LaIrGeP (#129)
functional: ML-DFT (r2SCAN)
predicted band gap: 0.0 eV

Zn14H11KO4 (#15)
functional: ML-r2SCAN+rVV10
shear modulus: 15 GPa

Ga3Fe16Mo4Rh9 (#147), neutral Fe vacancy defect, Fe-rich
functional: ML-DFT (r2SCAN)
defect formation energy: 1.1 eV

film of Al3Sb on a-ZrO2, interfacial oxygen 4.5 nm⁻²
functional: ML-DFT (r2SCAN)
remark: a learned potential made the glass
unrelaxed work of separation: 3.2 J/m²

amorphous silicon aluminum phosphorus oxide (Si0.53Al0.32P0.15O1.915)
functional: ML-r2SCAN+rVV10
remark: a learned potential made the glass
density: 2.4 g/cm³

La4RhFe3 (#107)
functional: ML-DFT (r2SCAN)
plasma frequency: 2.1 eV

a-Si0.9Hf0.1O2/GaP gate stack
functional: ML-r2SCAN with hybrid band edges
remark: a learned potential made the glass; this method failed a lab check
electron barrier: 3.3 eV

LiScS2 (#113)
functional: ML-r2SCAN+rVV10
bulk modulus: 66 GPa